Predictions of a model fitted to DFT for materials that may not exist (not calculations).

La₆Pd₂Ga [P3̄m1] by ML-r²SCAN => longitudinal sound speed 3.0 km/s
Na2Hf(OH)6 [R-3] by ML-r2SCAN+rVV10 => longitudinal sound speed 4.3 km/s
Pt₃N₂Cl₄O₆ [F4̄3m] by ML-r2SCAN+rVV10 => longitudinal sound speed 3.0 km/s
Sr₉Co₆Ge₁₂PdPt₂ [C2/m] by ML-r²SCAN => longitudinal sound speed 4.2 km/s
Sr₆GaN [C2/m] by ML-r2SCAN+rVV10 => longitudinal sound speed 3.3 km/s
Hf₇Mg₂Sc₃₅Al₁₆Ni₃ [P4̄] by ML-r²SCAN => longitudinal sound speed 5.6 km/s
YHfCu4 [P4/mmm] by ML-r²SCAN => longitudinal sound speed 4.4 km/s
Ta₂CSe [P6₃/mmc] by ML-r²SCAN => longitudinal sound speed 4.8 km/s